Estimated by a model fitted to DFT

Task: estimate the ML-predicted r²SCAN+rVV10 result for I4/mcm Nb5Ge3(110) on Fd-3m MgSc2S4(100) (remark: this method failed a lab check: work of separation).
Answer: work of interfacial separation 2.56 J/m2

Q: What does ML-predicted r²SCAN+rVV10 give for Nb₃Pt (110) [Pm3̄n] with a Hf₅Te₄ (100) [I4/m] overlayer?
A: The work of interfacial separation is 2.42 J/m2.

Q: What does ML-predicted r²SCAN+rVV10 give for MgBe₂N₂ (0001) [P3̄m1] with a ZrSi (001) [Cmcm] overlayer (remark: this method failed a lab check: work of separation)?
A: The work of interfacial separation is 1.03 J/m2.

Task: estimate the ML-predicted r²SCAN+rVV10 result for Ru (0001) bonded to YB-ended YB₂ (112̄1) (remark: this method has passed no lab check, and failed one on pairs that react).
Answer: work of separation (WoS) 4.39 J/m2

Q: What does ML-predicted r²SCAN+rVV10 give for Ti (0001) [P6₃/mmc] with a PdCu₃ (111) [Pm3̄m] overlayer?
A: The work of interfacial separation is 4.36 J/m2.

Q: What does ML-predicted r²SCAN+rVV10 give for La₃TaO₇ (110) [Cmcm] with a MoP (101̄0) [P6̄m2] overlayer (remark: this method failed a lab check: work of separation)?
A: The work of interfacial separation is 1.34 J/m2.

Q: What does ML-predicted r²SCAN+rVV10 give for Th₂N₂Te (102) [I4/mmm] with a Ge (100) [Fd3̄m] overlayer?
A: The work of interfacial separation is 1.45 J/m2.

Task: estimate the ML-predicted r²SCAN+rVV10 result for BiO₂ (100) [C2/c] with a PtSb (101̄0) [P6₃/mmc] overlayer (remark: this method failed a lab check: work of separation).
Answer: work of interfacial separation 0.89 J/m2

Task: estimate the ML-predicted r²SCAN+rVV10 result for SrF₂ (111) [Fm3̄m] with a Ni (110) [Fm3̄m] overlayer (remark: this method failed a lab check: work of separation).
Answer: work of interfacial separation 0.88 J/m2

Q: What does ML-predicted r²SCAN+rVV10 give for Fm-3m ScS(100) on Pnma Ni3B(011)?
A: The work of interfacial separation is 2.51 J/m2.

Q: What does ML-predicted r²SCAN+rVV10 give for SrGd₂O₄ (001) [Pnma] with a MoO₂ (001) [P4₂/mnm] overlayer (remark: this method failed a lab check: work of separation)?
A: The work of interfacial separation is 1.85 J/m2.

Task: estimate the ML-predicted r²SCAN+rVV10 result for I-42d CuAlSe2(110) on Cc Cu2SiSe3(010).
Answer: work of interfacial separation 1.2 J/m2

Task: estimate the ML-predicted r²SCAN+rVV10 result for Re (0001) [P6₃/mmc] with a Pt₂B (101̄0) [P6₃/mmc] overlayer.
Answer: work of interfacial separation 4.49 J/m2

Q: What does ML-predicted r²SCAN+rVV10 give for CuCl (110) [F4̄3m] with a Li₂AgSb (110) [F4̄3m] overlayer?
A: The work of interfacial separation is 0.97 J/m2.

Task: estimate the ML-predicted r²SCAN+rVV10 result for Ta₅Si₃ (110) [I4/mcm] with a SrSn (010) [Cmcm] overlayer.
Answer: work of interfacial separation 1.8 J/m2

Q: What does ML-predicted r²SCAN+rVV10 give for CdF₂ (111) [Fm3̄m] with a Bi₂Ru₂O₇ (111) [Fd3̄m] overlayer (remark: this method failed a lab check: work of separation)?
A: The work of interfacial separation is 1.38 J/m2.

Q: What does ML-predicted r²SCAN+rVV10 give for Sr₂Si (001) [Pnma] with a CaCO₃ (101̄4) [R3̄c] overlayer?
A: The work of interfacial separation is 0.81 J/m2.

Q: What does ML-predicted r²SCAN+rVV10 give for MgTe₂ (110) [Pa3̄] with a SrZrO₃ (110) [Pm3̄m] overlayer?
A: The work of interfacial separation is 0.92 J/m2.

Q: What does ML-predicted r²SCAN+rVV10 give for GaP (110) [F4̄3m] with a RuTe₂ (100) [Pa3̄] overlayer?
A: The work of interfacial separation is 1.08 J/m2.

Task: estimate the ML-predicted r²SCAN+rVV10 result for Pt₃Sn (111) bonded to GaN (112̄0) (remark: this method failed its lab check).
Answer: work of separation (WoS) 2.1 J/m2

Task: estimate the ML-predicted r²SCAN+rVV10 result for I4/m Nb21S8(100) on P4/mbm Ta3B2(110).
Answer: work of interfacial separation 4.46 J/m2

Task: estimate the ML-predicted r²SCAN+rVV10 result for Al (100) [Fm3̄m] with a Li (110) [Im3̄m] overlayer.
Answer: work of interfacial separation 1.81 J/m2

Q: What does ML-predicted r²SCAN+rVV10 give for SrSn (010) [Cmcm] with a V₅Si₃ (101) [I4/mcm] overlayer?
A: The work of interfacial separation is 1.92 J/m2.

Task: estimate the ML-predicted r²SCAN+rVV10 result for Ta₅Si₃ (101) [I4/mcm] with an Ag (111) [Fm3̄m] overlayer.
Answer: work of interfacial separation 2.59 J/m2